Output of a DFT surrogate for known or invented materials

crystal & symmetry & method & remark & maximum zone-center phonon frequency (no LO-TO splitting) [cm⁻¹] \\
\hline
Ca24Mg7PtO32 & Fmmm & ML-r2SCANh & without LO-TO splitting & 586 \\
Cu2SbGa & Fm-3m & ML-r2SCAN & without LO-TO splitting & 177 \\
TiAsH4I6 & Pm & ML-r2SCAN+rVV10 & without LO-TO splitting & 2192 \\
ordered Zr$_{0.75}$Ti$_{0.25}$O$_{2}$ & I$\bar{4}$2m & ML-HSE06 & without LO-TO splitting & 766 \\
BiBa$_{4}$SbO & Cmcm & ML-r2SCANh & without LO-TO splitting & 276 \\
In$_{2}$Sc$_{4}$O$_{9}$ & P$\bar{1}$ & ML-r2SCAN+D4 & without LO-TO splitting & 686 \\
CrCuCaSe$_{3}$ & Cm & ML-r2SCAN+rVV10 & without LO-TO splitting & 276 \\
MnBi$_{4}$O$_{8}$ & P$\bar{1}$ & ML-r2SCAN & without LO-TO splitting & 643 \\
BiGdS$_{3}$ & Pnma & ML-r2SCAN & without LO-TO splitting & 303 \\
InGaO3 & P63/mmc & ML-HSE06 & without LO-TO splitting & 709 \\
Ga$_{3}$In$_{2}$As$_{3}$Te$_{3}$ & Pmm2 & ML-r2SCAN+rVV10 & without LO-TO splitting & 258 \\
SrSi$_{7}$P$_{10}$ & P1 & ML-r2SCAN & without LO-TO splitting & 536 \\
K$_{3}$ScV$_{2}$O$_{8}$ & P$\bar{3}$ & ML-r2SCAN & without LO-TO splitting & 958 \\
Ac(SeO3)F & P21/c & ML-r2SCAN+rVV10 & without LO-TO splitting & 807 \\
Fe$_{8}$MnCa$_{2}$SrO$_{16}$ & P2$_{1}$ & ML-r2SCAN+U & without LO-TO splitting & 740 \\
Mg$_{3}$SrBa$_{2}$As$_{6}$O$_{21}$ & P$\bar{1}$ & ML-r2SCAN & without LO-TO splitting & 915 \\
KSr$_{4}$Al$_{3}$B$_{6}$O$_{18}$ & R$\bar{3}$ & ML-r2SCAN+rVV10 & without LO-TO splitting & 1363 \\
Ir$_{2}$P & Fm$\bar{3}$m & ML-r2SCAN & without LO-TO splitting & 326 \\
Cr$_{2}$MgBaO$_{8}$ & P$\bar{1}$ & ML-HSE06 & without LO-TO splitting & 1017 \\
Ca1 F6 Mg1 Ni1 & P-31c & ML-r2SCAN+U & without LO-TO splitting & 522 \\
NiUB$_{4}$ & I4/mmm & ML-r2SCAN & without LO-TO splitting & 1067 \\
PdMgGd$_{2}$O$_{6}$ & P2$_{1}$/c & ML-r2SCAN & without LO-TO splitting & 642 \\
Mg$_{2}$Si$_{2}$Sb$_{3}$P & C2 & ML-HSEsol & without LO-TO splitting & 433 \\
ZrCoNiAl & F-43m & ML-r2SCAN & without LO-TO splitting & 290 \\